Machine-learning estimates for real and hypothetical materials:

When C₈H₂₂N₂O₇ [P2₁] (for T = 300 K) is calculated with ML-r2SCAN, the median velocity of the phonons responsible for heat conduction is 2.44 km s⁻¹.